Estimates, from a fitted model

Columns: ML-estimated thermal conductivity [W/(m K)]; ML-estimated characteristic Debye temperature [kelvin]; ML-estimated melting point [kelvin]; ML-estimated heat of formation [eV/atom]; ML-estimated rigidity [GPa]
KRbTeO$_3$ = 0.97 203 970 -1.7 12
DyLiTe$_2$ = 1.43 199 1600 -1.5 21
AgCd3As2Cl3 (space group C2/c) = 0.70 182 840 -0.68 15
Tl9GaSn2S8 = 0.376 131 750 -0.43 10
InSiS$_3$ = 1.61 248 1100 -0.77 19
Ru$_2$BiAs = 6.1 246 1300 -0.10 58
Er$_2$Si$_{1.8}$Ge$_{0.2}$O$_7$ = 3.27 503 2000 -3.5 71
Ta1.6Nb0.4C0.985 = 48.4 441 3300 -0.70 140
Sm$_3$K$_4$ZnF$_{15}$ = 1.47 303 1100 -3.7 22
Y$_6$Nb$_8$P$_5$O$_{35}$ = 2.50 460 1700 -3.2 54
YbP$_3$S$_9$ (space group R$\bar{3}$) = 1.85 201 850 -0.68 10
Cu3SnP7 = 3.26 387 1000 -0.16 49
AgY$_5$S$_8$ = 1.87 295 1800 -2.1 29
Cu$_{0.03}$Sb$_{1.9012}$Ga$_{0.0388}$Se$_{2.94}$ = 0.83 175 830 -0.26 14
YbYErLuC$_4$O$_{14}$ = 2.94 423 1600 -2.7 50
CaMg2Sb3As = 1.26 246 1100 -0.57 24
ZnSi3Ni3 = 37.9 454 1300 -0.40 69
Cd$_{0.91}$Zn$_{0.09}$O (space group Fm$\bar{3}$m) = 4.59 350 1500 -1.4 50
As$_2$MgSn = 5.6 265 1100 -0.37 24
Na$_3$AgTe$_2$ (space group P2$_1$/c) = 0.84 178 980 -0.8 11
Sr4Sn3S10 = 1.05 275 1200 -1.4 25
BaAl$_2$GeO$_6$ = 2.88 495 1800 -3.1 58
InClO = 6.3 242 1400 -1.7 22
Mo$_{0.97}$Nb$_{0.03}$S$_2$ = 66 311 1600 -1.0 39